Calculated results with some random noise added

Q: What does approximate r²SCAN give for Ge interstitial migration in bixbyite diindium trioxide (net charge +4) (remark: r2SCAN's barrier changed by -0.67 eV from the smaller supercell to the larger, so it may not be converged in the cell's size)?
A: The 3D migration barrier is 0.66 eV.

Task: estimate the approximate HSE result for vanadium migration by the interstitial mechanism in Si in Fd-3m (diamond-cubic, charge 0, unpaired electrons: 1) (remark: If the spin changes on the way, to 5 unpaired electrons, the barrier in r2SCAN could be as low as 1.18 eV; In HSE06 the form with 5 unpaired electrons is 0.09 eV lower, and its own barrier is 1.00 eV; If the spin changes on the way, to 3 unpaired electrons, the barrier in r2SCAN could be as low as 1.38 eV; If the spin changes on the way, to 3 unpaired electrons, the barrier in HSE06 could be as low as 1.12 eV).
Answer: 3D migration barrier 1.4 eV

Task: estimate the approximate r²SCAN result for Zn interstitial migration in rutile titanium(IV) oxide (doubly positive).
Answer: barrier to migration in the [0 0 1] direction 0.1 eV

Q: What does approximate HSE give for H interstitial migration in zinc-blende ZnTe (singly negative)?
A: The 3D migration barrier is 1.44 eV.